Properties predicted by machine learning for materials that may not exist (not first-principles results)

crystal & functional & γ$_{int}$ [J/m^2] \\
\hline
Zr2Rh on Ga2AsP(110) & ML-r²SCAN & -0.36 \\
Hf$_{3}$Si$_{2}$ on top of ZnO(0001) & ML-r²SCAN & -3.36 \\
Ti$_{4}$P$_{3}$ on top of AlN(10-10) & ML-r²SCAN & 2.14 \\
Hf$_{5}$Sn$_{3}$ on top of α-Ga$_{2}$O$_{3}$(0001) & ML-r²SCAN & -3.79 \\
YH$_{2}$ on top of GaAs(110) & ML-r²SCAN & -0.10 \\
RhPb on top of Si(110) & ML-r²SCAN & -0.71 \\
ZrGa on top of InAlP$_{2}$(001) & ML-r²SCAN & -0.43 \\
VPt$_{2}$ on top of ZnO(10-10) & ML-r²SCAN & 1.32 \\
LuSi on top of Ge(001) & ML-r²SCAN & 0.31 \\
ZrNi$_{2}$Si$_{2}$ on top of InGaP$_{2}$(110) & ML-r²SCAN & 0.88 \\
LaGe on top of BAs(001) & ML-r²SCAN & -0.33 \\
VPd$_{2}$ on top of Cd$_{2}$SeTe(110) & ML-r²SCAN & 0.62 \\
Y2In on AlN(0001) & ML-r²SCAN & 1.22 \\
Au$_{2}$Pb on top of Si(111) & ML-r²SCAN & 0.33 \\
PtBi on top of β-Ga$_{2}$O$_{3}$(100) & ML-r²SCAN & 1.08 \\
Nb$_{3}$Ga on top of 6H-SiC(000-1) & ML-r²SCAN & 1.39 \\